Properties predicted by machine learning for real and hypothetical materials (not first-principles results).

We ran ML-r2SCAN on Si–Al–O–N glass (28.5 at.% Si, 14 at.% Al, 16.1 at.% O and 41.4 at.% N) (remark: a learned potential made the glass) and found that its static dielectric constant is 8.6.
When a dilute Mg dopant in body-centered cubic Ta is calculated with ML-r2SCAN, the heat of solution from its element is 1.17 eV.
When AlAs0.0625Sb0.9375/ZnTe on GaSb(110) is calculated with ML-HSE06 with spin–orbit coupling (remark: this method failed a lab check), the hole barrier from the first layer into the second is 0.41 eV.
We ran ML-r2SCAN on Tl in Mo at 600 K and found that its free energy of segregation to grain boundaries is -1.36 eV.
When the Mn_Cu defect in Sr2CuO2Br in R-3m, rhombohedral is calculated with ML-HSE06 (remark: further charges may be stable), the transition level above valence band (0/-1) is 3.64 eV.
When the cesium rubidium zinc arsenide Cs2Rb2ZnAs2 in R-3m, rhombohedral (temperature: 300) is calculated with ML-r2SCAN+rVV10, the mean lattice thermal conductivity with one isotope of each element at 300 K by the Boltzmann equation in r2SCAN is 0.62 W/(m K).
When the cesium strontium bromide Cs2SrBr4 in Imma, orthorhombic is calculated with ML-HSE06, the estimated band gap is 5.43 eV.
When the (0001) surface of BSe in R-3m (from the bulk band edges) is calculated with ML-HSE06, the ionization potential is 5.31 eV.